Surrogate-model predictions for materials that may not exist (not simulated directly):

ML-r2SCAN meta-GGA run on Y4Mn3S12 (P-1) finished: index of refraction = 3.38
ML-HSE06 hybrid DFT run on TlCrP₂O₈ (Pnma) finished: index of refraction = 1.85